Rough figures, taken from calculations and perturbed at random

{"formula": "polar orthorhombic HfO2", "case": "complex of Ta substituting for Hf and a H interstitial", "xc": "approximate HSE06", "transition level above valence band (-1/-2) [eV]": 5.36}